Estimated by a model fitted to DFT

{"compound": "mullite-type Bi2Al4O9 (010) covered by cubic PtP2 (110)", "method": "ML-r2SCAN+rVV10", "work of interfacial separation [J m⁻²]": 0.76}
{"compound": "hexagonal WC (10-10) covered by hexagonal MoC (11-20)", "method": "ML-r2SCAN+rVV10", "work of interfacial separation [J m⁻²]": 4.86}
{"compound": "cubic NaCl (100) covered by hexagonal Mg (0001)", "method": "ML-r2SCAN+rVV10", "remark": "this method failed a lab check: work of separation", "work of interfacial separation [J m⁻²]": 0.18}
{"compound": "hexagonal Hf5Si3 (10-10) covered by A15 Cr3Si (110)", "method": "ML-r2SCAN+rVV10", "work of interfacial separation [J m⁻²]": 4.89}
{"compound": "tetragonal AlInAs2 (100) [zincblende (110)] covered by α-Pt2Si (101)", "method": "ML-r2SCAN+rVV10", "remark": "this method failed a lab check: work of separation", "work of interfacial separation [J m⁻²]": 1.49}
{"compound": "fcc Co (110) covered by cubic YPd3 (110)", "method": "ML-r2SCAN+rVV10", "work of interfacial separation [J m⁻²]": 3.21}
{"compound": "cubic NaBr (110) covered by CsCl-type TbZn (110)", "method": "ML-r2SCAN+rVV10", "remark": "this method failed a lab check: work of separation", "work of interfacial separation [J m⁻²]": 0.68}
{"compound": "hexagonal ZnO (10-10) covered by hcp Er (0001)", "method": "ML-r2SCAN+rVV10", "remark": "this method failed a lab check: work of separation", "work of interfacial separation [J m⁻²]": 3.04}
{"compound": "body-centered tetragonal In (101) covered by cubic MgAg (111)", "method": "ML-r2SCAN+rVV10", "work of interfacial separation [J m⁻²]": 1.58}
{"compound": "cubic antiperovskite K3AuO (110) covered by tetragonal CoPt (001)", "method": "ML-r2SCAN+rVV10", "remark": "this method failed a lab check: work of separation", "work of interfacial separation [J m⁻²]": 0.59}
{"compound": "Pm-3m YPd3(111) on R-3c InF3(01-12)", "method": "ML-r2SCAN+rVV10", "remark": "this method failed a lab check: work of separation", "work of interfacial separation [J m⁻²]": 1.64}
{"compound": "tetragonal CuAl2 (110) covered by L21 Co2MnSn (100)", "method": "ML-r2SCAN+rVV10", "work of interfacial separation [J m⁻²]": 4.02}
{"compound": "monoclinic Nb2O5 (111) covered by β-TeO3 (01-12)", "method": "ML-r2SCAN+rVV10", "work of interfacial separation [J m⁻²]": 1.16}
{"compound": "P21/m Nb2Se3(10-1) on P63/mmc Co(10-10)", "method": "ML-r2SCAN+rVV10", "work of interfacial separation [J m⁻²]": 1.45}
{"compound": "P6422 TaSi2(10-10) on F-43m AlAs(110)", "method": "ML-r2SCAN+rVV10", "remark": "this method failed a lab check: work of separation", "work of interfacial separation [J m⁻²]": 1.81}
{"compound": "Fm-3m ScSe(100) on Fd-3m LaMg2(100)", "method": "ML-r2SCAN+rVV10", "work of interfacial separation [J m⁻²]": 1.04}